Surrogate-model predictions

ML-r2SCAN+rVV10 gives the hexagonal Zr(0001)/monoclinic CoGe(100) interface a work of separation of 4.34 J/m2.
ML-r2SCAN+rVV10 predicts that the tetragonal TiGa3(112)/wurtzite-derived Zn2PN3(100) interface (remark: this method failed a lab check: work of separation) has a work of separation of 1.78 J/m2.
ML-r2SCAN+rVV10 gives the hexagonal AuSn(0001)/rhombohedral Y2C(0001) interface a work of separation of 3.2 J/m2.
ML-r2SCAN+rVV10 predicts that the orthorhombic Y3Ge4(001)/tetragonal TlInTe2(100) interface (remark: this method failed a lab check: work of separation) has a work of separation of 0.92 J/m2.
ML-r2SCAN+rVV10 predicts that the orthorhombic Cu2GeTe3(101)/tetragonal YB4(100) interface has a work of separation of 2.11 J/m2.
ML-r2SCAN+rVV10 gives the C15 YRh2(100)/orthorhombic Bi2TeO6(010) interface (remark: this method failed a lab check: work of separation) a work of separation of 2.87 J/m2.
ML-r2SCAN+rVV10 predicts that the B2 TiRe(100)/rhombohedral Ti5Al2C3(0001) interface has a work of separation of 5.05 J/m2.
ML-r2SCAN+rVV10 gives the tetragonal W2B(001)/hexagonal Tc(0001) interface a work of separation of 5.87 J/m2.
ML-r2SCAN+rVV10 predicts that the cubic YbHg(110)/kesterite Cu2ZnSnS4(100) interface (remark: this method failed a lab check: work of separation) has a work of separation of 1.98 J/m2.
ML-r2SCAN+rVV10 gives Sc(0001) on SiC(10−10) (4H structure) (remark: this method failed its lab check) a work of separation of 4.12 J/m2.
ML-r2SCAN+rVV10 gives the hexagonal Ta4AlC3(0001)/L12 NbRh3(111) interface a work of separation of 5.38 J/m2.
ML-r2SCAN+rVV10 gives the cubic ScAs(100)/bcc Li(100) interface a work of separation of 1.12 J/m2.
ML-r2SCAN+rVV10 gives the cubic Ge(111)/tetragonal TlInTe2(110) interface a work of separation of 1.17 J/m2.
ML-r2SCAN+rVV10 gives the orthorhombic ThS2(011)/orthorhombic BaTiO3(010) interface a work of separation of 1.4 J/m2.
ML-r2SCAN+rVV10 gives P63/mmc Ti3Al(20-21) on P63/mmc Cd(0001) a work of separation of 2.41 J/m2.
ML-r2SCAN+rVV10 gives the trigonal SrSb2O6(11-20)/trigonal Sm2O2S(0001) interface a work of separation of 1.63 J/m2.